Estimates, from a fitted model

For each compound: ML-estimated volume per atom [Å³]; ML-estimated Debye temperature [K]
PrFe4Y8 25.2 211
K3Y6SbTe9Se3 32.9 182
Ba2BIO3 22.3 208
MnPbSeO5F 13.62 293
Ca4YCu3O9 12.59 482
Cs2Cd3H2O5 16.29 209
Nd2PBr2 29.0 190
Ba13V10H12O34Br10 16.70 265
Na2SrFeF7 13.86 359
C2ClH8N4O4P 10.16 315
SrRu4Al12 16.36 427
Ho1.4RhSc0.6Si3 17.63 401
Hf3Te5 28.0 186
Li2La 27.2 205
EuInO3 13.53 405
NiAs2F12 12.86 260